Approximate values from a learned model for materials that may not exist (not simulated directly)

the gallium arsenide/Cd0.4375Mg0.5625S heterojunction on a (001) GaAs substrate was studied in ML-HSE06+SOC (remark: this method failed a lab check), where its valence band offset (GaAs relative to Cd0.4375Mg0.5625S) equals 2.0 eV.
Ca4Al3Si in Pmm2 was studied in ML-r²SCAN, where its intraband plasma frequency equals 2.8 eV.
Nb substituting for Mo in barium trimolybdate (BaMo3O10) in P2_1/c, no. 14 (defect formation energy minimized over growth conditions) was studied in ML-r2SCAN with HSE06 band edges (remark: further charges may be stable), where its midgap formation energy equals 2.1 eV.
amorphous Si78Ir15Al7 oxide was studied in ML-r2SCAN+rVV10 (remark: a learned potential made the glass), where its energy of formation ΔEf equals -2.8 eV atom⁻¹.
the Ba0.5Pb0.5ZrO3/strontium stannate heterojunction on a (001) Ba0.5Sr0.5Hf0.75Sn0.25O3 substrate was studied in an ML model of a dielectric-dependent hybrid+SOC (remark: this method failed a lab check), where its conduction band offset (SrSnO3 relative to Ba0.5Pb0.5ZrO3) equals -1.3 eV.
SSe4 in Cc, no. 9 was studied in ML-HSE06, where its high-frequency dielectric constant equals 5.9.
Within an ML model of the study of adsorption in HSE06+D4 (starting from r2SCAN's structures), the DyNiZn (001) surface in Pnma, no. 62 is found to have an energy of adsorption of hydrogen from D4-corrected HSE06 of -0.8 eV.
Within ML-HSE06+SOC, the Al0.625Ga0.375As0.3125P0.6875/Al0.375Ga0.625As0.8125Sb0.1875 heterojunction on a (001) InP substrate (remark: this method failed a lab check) is found to have a valence band offset (Al0.625Ga0.375As0.3125P0.6875 relative to Al0.375Ga0.625As0.8125Sb0.1875) of -0.4 eV.
Within ML-HSE06+SOC, the Al0.125Ga0.875Sb/In0.25Al0.75As heterojunction on a (001) InP substrate (remark: this method failed a lab check) is found to have a conduction band offset (In0.25Al0.75As relative to Al0.125Ga0.875Sb) of -0.1 eV.
a-ZrO2 with a largely disordered Y3Ga overlayer was studied in ML-r²SCAN (remark: a learned potential made the glass), where its unrelaxed work of separation equals 4.8 J m-2.
Within ML-r2SCAN+rVV10, NiAl(110) on SrMoO3(110) (cubic perovskite structure) (remark: this method failed a lab check) is found to have an ideal work of separation (W_sep) of 1.7 J m-2.
Within ML-r2SCAN+rVV10, the Ga–In antisite pair in InGa4As5 in Imm2, no. 44 (charge: 0) is found to have an antisite pair formation energy (nearby sites) of -0.1 eV.
SrMo2O6 in P-31m was studied in ML-r2SCAN, without spin-orbit coupling, averaged at 300 K, over all directions, where its ⟨mh*⟩ equals 4 m0.
U12Zn3In9Co6Ru2 in P-3m1, no. 164 was studied in ML-r²SCAN, where its heat of formation equals -0.2 eV atom⁻¹.
Within ML-HSE06+SOC, K2V6Ag3BS15 in P2_1/m, no. 11 is found to have a me* of 5 m0.
Within ML-r²SCAN, a platinum monogermanide contact to c-BN(110) is found to have an areal energy density of the interface of 3.8 J m-2.
Within ML-r²SCAN, Ga2Si2Sn2W2O15 in P2_1/m, no. 11 is found to have a low-frequency dielectric constant of 17.
In on the P site in Ca3In2P4 in C2/c, no. 15 was studied in ML-HSE06 (remark: further charges may be stable), where its (0/-) CTL above the VBM equals 0.6 eV.
the MgCrIrS4 (001) surface in Imma, no. 74 was studied in ML-RPBE, where its DFT-RPBE adsorption energy E_ads of C equals 3.3 eV.
Within ML-r²SCAN, the (10-1) surface of SrGe2O5 in C2/c (from the bulk band edges) is found to have a valence band maximum below the vacuum level of 7.2 eV.
Within ML-r2SCAN with HSE06's shift, a-Ta–W–O (14.5 at.% Ta, 12.3 at.% W and 73.2 at.% O) (remark: a learned potential made the glass; this method failed a lab check) is found to have a predicted Tauc gap of 4.1 eV.
Within ML-r2SCAN+rVV10, LiCoS2 in Fd-3m is found to have a predicted electronic band gap of 1.0 eV.
Within ML-r²SCAN, the (001) surface of In3AsSe2 in Immm is found to have a WF of 4.2 eV.
Within ML-r²SCAN, the (11-24) surface of Gd3Er7Al7Hg12 in P-6m2 is found to have a WF of 3.8 eV.
LiCrPbS4 in Imma, no. 74 was studied in ML-HSE06, where its predicted electronic band gap equals 1.5 eV.
Within ML-HSE06, Bi3IrO6 in R-3, no. 148 is found to have a high-frequency dielectric constant of 6.4.
the interface between Cu3Au(111) and diplatinum silicide (101) was studied in ML-r2SCAN+rVV10 (remark: this method failed a lab check), where its ideal work of separation (W_sep) equals 2.7 J m-2.
germanium(110) deposited on GST(0001) was studied in ML-r2SCAN+rVV10 (remark: this method failed a lab check), where its separation work equals 0.6 J m-2.
Within ML-r²SCAN, the (101) surface of TiAl in P4/mmm is found to have a surface formation energy of 1.8 J m-2.
Within ML-r2SCAN with hybrid band edges, a-Zr0.7Zn0.3O1.7 deposited on InGaSb2 (remark: a learned potential made the glass; this method failed a lab check) is found to have a conduction band discontinuity (Zr0.7Zn0.3O1.7 relative to InGaSb2) of 2.4 eV.
The (0001) face of strontium manganese trioxide (SrMnO3) in R-3, no. 148 was studied in ML-r2SCAN+U, where its valence band maximum below the vacuum level equals 3.4 eV.
Within ML-r2SCAN with HSE06 band edges, a Ti2AlC contact to InAlAs2(110) (remark: this method failed a lab check) is found to have an n-SBH of 0.3 eV.